# ML estimates for known or invented materials (not calculations)

ML-HSE06 run on Sr2GaC3O5N3 (R3) (remark: without LO-TO splitting) finished: ω_max(Γ) = 1585 cm^-1
ML-r2SCAN+rVV10 run on orthorhombic V2MoO8(010) deposited on hexagonal TaSi2(10-10) (remark: this method failed a lab check) finished: separation work = 2.9 J m⁻²
ML-HSE06 on a learned potential's paths run on Rb2Ba4Si4O13 (P-1, No. 2), vacancy-mediated oxygen self-diffusion, ion charge: -2, path: the easiest finished: barrier height for migration = 0.6 eV
ML-r2SCAN run on V6WRu (I4/mmm, No. 139) finished: bare plasma frequency ωpl = 5.7 eV